ZnO(10-10) contacted by NbRh3 by ML-r2SCAN with HSE06 band edges (remark: this method failed a lab check) => Schottky barrier to the conduction band 0.0 eV
In0.3125Ga0.6875As/Al0.8125Ga0.1875Sb on AlAs0.6875Sb0.3125(110) by ML-HSE06 + spin-orbit coupling (remark: this method failed a lab check) => CBO (Al0.8125Ga0.1875Sb relative to In0.3125Ga0.6875As) 0.6 eV
I4/mmm BaO2(001) on F-43m InP(110) by ML-r2SCAN+rVV10 (remark: this method failed a lab check) => work of interfacial separation 0.5 J/m²
CdCu2Mo4P2O18 (space group P-1) by ML-r2SCAN+U and HSE06 => optical permittivity ε_opt 4.7
trigonal LiTi16Ta5C14O9 (space group P31m), (0001) facet by ML-r²SCAN => E_surf 0.2 J/m²
monoclinic hafnium dioxide (HfO2) (space group P2_1/c), Nb at the Hf position by ML-HSE (remark: further charges may be stable) => (0/-) thermodynamic transition level above the valence band edge 4.4 eV
a-SiO2/a-HfO2 heterostructure with a ternary oxide interlayer of 50 cation% Ca and 50 cation% Pm by ML-r²SCAN (remark: a learned potential made the glass; this method failed a lab check; the HfO2 is largely crystalline) => threshold voltage shift ΔV_th -0.74 V
cubic Zn3RhPt2 (space group Im-3m) by ML-r²SCAN => shear modulus 74 GPa
hexagonal Ti6CrSb2 (space group P-62m) by ML-r²SCAN => plasma energy 1.8 eV
orthorhombic GdPtAl2 (space group Cmcm) by ML-r2SCAN, quasi-harmonic to first order => α_V/3 at room temperature (r2SCAN) 9 ppm/°C
a-Se51Ge35Ga14 by ML-r2SCAN+D3 (remark: a learned potential made the glass) => formation energy -0.3 eV atom⁻¹
a-HfO2-La2O3-BaO (14.4 mol% BaO and 11.1 mol% La2O3, balance HfO2) by ML-r2SCAN+rVV10 (remark: a learned potential made the glass) => formation energy -3.7 eV atom⁻¹
a-Co69N31 by ML-r²SCAN (remark: a learned potential made the glass) => formation energy 0.2 eV atom⁻¹
orthorhombic SnGe7S15 (space group Pban) by ML-r²SCAN => bulk modulus 15 GPa
rhombohedral Ta2Si17 (space group R-3m), (0001) facet by ML-RPBE => energy of hydrogen adsorption with the revised Perdew–Burke–Ernzerhof (RPBE) functional -0.4 eV
orthorhombic KNaSe (space group Pnma), Nd at the Na position by ML-HSE (remark: further charges may be stable; 4f levels left out) => (+/0) thermodynamic transition level above the valence band edge 3.1 eV
a-Te34As30Ge20Si9Se7 by ML-HSE (remark: a learned potential made the glass) => estimated band gap excluding tail states 1.5 eV
trigonal SrCaAu2Ge2 (space group P-3m1) by ML-r²SCAN => estimated band-gap energy 0.0 eV
VMnCoPt (space group P2/m) by ML-r²SCAN => plasma energy 3.8 eV
Ga4GeO8 (space group C2/m), interstitial Ge, in the growth that favours it most by ML-r2SCAN with HSE06 band edges (remark: further charges may be stable) => E_form (E_F at midgap) 0.4 eV
amorphous N66Zr34 by ML-r²SCAN (remark: a learned potential made the glass; the modulus is about 15% above a fully relaxed glass's) => Young's modulus 154 GPa
monoclinic LaCO (space group C2/m) by ML-r2SCANh => ΔE_f -2.2 eV atom⁻¹
fcc Cu(111) on a cubic RbCl(100) substrate by ML-r2SCAN+rVV10 with HSE06 band edges (remark: this method failed a lab check) => Schottky barrier to the conduction band 2.5 eV
monoclinic Fe2W2O9 (space group C2/c) by ML-r2SCAN+U => shear modulus 48 GPa
NbCr2H2Pd6W2 (space group Amm2), (122) surface by ML-r²SCAN => E_surf 1.9 J/m²
tetragonal V2ZnGa (space group P4/mmm) by ML-r²SCAN => shear modulus 74 GPa
monoclinic Nb2Co9SnMo8 (space group C2/m), (001) facet by ML-r²SCAN => E_surf 2.3 J/m²
Sc2Al17 (space group R-3m), (10-17) surface by an ML model of the study of adsorption in HSE06 (starting from r2SCAN's structures) => energy of adsorption of OH from the Heyd–Scuseria–Ernzerhof (HSE06) functional -1.3 eV
orthorhombic Ca2CdBiSb (space group Cmc2_1), Sb monovacancy by ML-HSE (remark: further charges may be stable) => (+/0) thermodynamic transition level above the valence band edge 0.5 eV
Zn0.4375Mg0.5625Te/MgSe0.875Te0.125 on ZnTe(001) by ML-HSE06 + spin-orbit coupling (remark: this method failed a lab check) => VBO (Zn0.4375Mg0.5625Te relative to MgSe0.875Te0.125) 1.0 eV
body-centered cubic palladium, isolated Ti impurity by ML-r²SCAN => impurity solution energy relative to its pure element -3.2 eV
orthorhombic KZn2O2F (space group Cmc2_1) by ML-r²SCAN => CBM effective mass 0.4 m₀